Estimates, from a fitted model

Columns: ML-estimated bulk modulus [GPa]; ML-estimated atomic volume Ω [Å³]; ML-estimated Young's modulus E [GPa]
Cu₇₁Si₂₉ 140 12.3 157
LiNO2 26 11.1 38.3
B₁₂Ta 250 7.5 464
Ca₂HP₀.₆N₀.₄ 47 19.0 86
Mo2CoPb2O9 55 14.8 64
SbC6F15 10 13.6 12.0
C₂O₃ 13 12.3 18.6
TiNbFe₀.₁Al₀.₉C 170 13.8 284
PtH 210 8.8 138
CaGe₂MgO₆ 110 11.7 154
Na5S2BrO8 40 14.6 47.5
Pd₇Si 190 14.5 145
MoN₂Ni 250 9.5 308
As₃CdEu₂In 51 27 70
Ti₀.₁₄V₀.₈₆O₂ 150 11.3 159
Nb₃O₉Y (P2₁/m) 140 12.3 186
Cs2RbGaF6 30 19.8 36.4
GaK₃ 6.8 51 6.2
antimonic sulfide (Sb₂S₅) 18 25 31.0
Al₆As₈O₂₃ 37 13.9 66
Dy0.3Ba2.7Si4 43 28 60
Nb₀.₄Mo₀.₆ 230 16.4 246
CaZr₀.₀₅Ti₀.₉₅O₃ 170 11.3 255
As₄CoLiO₈ 42 13.9 54
Ca₃HgN 54 23 78
Fe₃Gd₃In₄O₁₅ 170 12.7 177
MoSiZn 170 14.1 249
Ir₀.₅Ta₀.₅N₀.₈₁O₀.₁₃ 310 11.8 289
Eu₀.₁Gd₀.₉ScO₃ 180 12.6 225
Br₅Nd₂ 26 31 32.2
BaO₃Tm (Pnma) 120 16.0 146
Fe₄P₁₂Sr 150 14.2 267